Crystal & Functional & Remark & Band offset VBM(film) − VBM(substrate) [eV] \\
\hline
c-BN(110)/vacancy-ordered double perovskite Cs$_2$ZrCl$_6$(110) & ML-r2SCAN+rVV10 with HSE06 band edges & - & 0.75 \\
P-4m2 AlInAs2(001) [zincblende (100)] on R-3m Sr3V2O8(0001) & ML-r2SCAN+rVV10 with HSE06 band edges & - & 3.28 \\
orthorhombic Ca$_3$VN$_3$(010)/orthorhombic Li$_2$PdO$_2$(011) & ML-r2SCAN+rVV10 with HSE06 band edges & - & 1.70 \\
cubic SrTiO$_3$(100)/palmierite-type Ba$_3$V$_2$O$_8$(0001) & ML-r2SCAN+rVV10 with HSE06 band edges & - & 0.69 \\
anti-Ruddlesden-Popper Ca$_4$P$_2$O(001)/tetragonal Rb$_2$HgO$_2$(101) & ML-r2SCAN+rVV10 with HSE06 band edges & - & 2.85 \\
γ-Bi$_2$MoO$_6$(110)/rhombohedral Ba$_2$NF(10-14) & ML-r2SCAN+rVV10 with HSE06 band edges & - & -2.27 \\
tetragonal MnO$_2$(110)/orthorhombic FeSe$_2$(010) & ML-r2SCAN+rVV10 with HSE06 band edges & - & -0.83 \\
Pbcn BiVO4(010) on I-42m Cu2CdSiTe4(110) & ML-r2SCAN+rVV10 with HSE06 band edges & - & -2.92 \\
trigonal AgScSe$_2$(10-10)/cuprite Cu$_2$O(110) & ML-r2SCAN+rVV10 with HSE06 band edges & - & 0.14 \\
rhombohedral Ca$_2$Pt$_3$O$_8$(0001)/rhombohedral Al$_2$O$_3$(01-12) & ML-r2SCAN+rVV10 with HSE06 band edges & - & 1.29 \\
cubic AlAs(110)/α-SnWO$_4$(010) & ML-r2SCAN+rVV10 with HSE06 band edges & - & 0.42 \\
trigonal TiS$_2$(0001)/cubic ZnGa$_2$O$_4$(100) & ML-r2SCAN+rVV10 with HSE06 band edges & - & 3.38 \\
orthorhombic FeSe$_2$(010)/tetragonal BaTiO$_3$(100) & ML-r2SCAN+rVV10 with HSE06 band edges & - & 1.30 \\
ilmenite-type CaSnO$_3$(01-12)/PbFCl-type NdSF(001) & ML-r2SCAN+rVV10 with HSE06 band edges & 4f levels left out & -1.73 \\
Fm-3m CsF(110) on P21/c ZnAs2(100) & ML-r2SCAN+rVV10 with HSE06 band edges & - & -4.51 \\
cubic SrS(100)/tetragonal TeO$_2$(101) & ML-r2SCAN+rVV10 with HSE06 band edges & - & 1.37 \\
sulvanite-type Cu$_3$TaTe$_4$(110)/cation-ordered rock-salt Li$_3$NbO$_4$(110) & ML-r2SCAN+rVV10 with HSE06 band edges & - & 3.34 \\
tetragonal BaTe$_2$(112)/trigonal SrZn$_2$P$_2$(0001) & ML-r2SCAN+rVV10 with HSE06 band edges & - & 0.16 \\
perovskite YScO$_3$(001)/cubic AlAs(110) & ML-r2SCAN+rVV10 with HSE06 band edges & - & -2.50 \\
monoclinic MgV$_2$O$_6$(001)/tetragonal MgSiAs$_2$(101) & ML-r2SCAN+rVV10 with HSE06 band edges & - & -3.09 \\
cubic KBr(110)/monoclinic Ta$_2$O$_5$(100) & ML-r2SCAN+rVV10 with HSE06 band edges & - & 1.18 \\
rhombohedral BaTiO$_3$(11-20)/cubic CdSe(110) & ML-r2SCAN+rVV10 with HSE06 band edges & - & -1.82 \\
cubic MgAl$_2$O$_4$(110)/fluorite CaF$_2$(110), lattice match 2 & ML-r2SCAN+rVV10 with HSE06 band edges & - & 2.44 \\
anti-PbCl2-type Cs$_2$S(101)/hexagonal WSe$_2$(0001) & ML-r2SCAN+rVV10 with HSE06 band edges & - & 0.66 \\